Neural-network predictions for possibly hypothetical materials.

With ML-r2SCAN+rVV10, we obtain for I41/amd HfSiO4(100) on I-4 ZnIn2Te4(100) (remark: this method failed a lab check) a work of separation of 0.30 J/m^2.
Calculations on Ac2TeY4 (112) (space group I-42d, tetragonal) with ML-DFT (r2SCAN) yield a specific surface energy of 0.83 J/m^2.
With ML-r2SCAN+rVV10, quasi-harmonic to first order, we obtain for C16H18Cl2O2Sn (space group R-3m, rhombohedral) a mean linear thermal expansion coefficient at 300 K from r2SCAN of 24.9 ×10⁻⁶ K⁻¹.
Calculations on Sr3La3Sb2Rh (space group P2/m) with ML-r2SCAN+rVV10 yield a modulus of elasticity in shear of 20.5 GPa.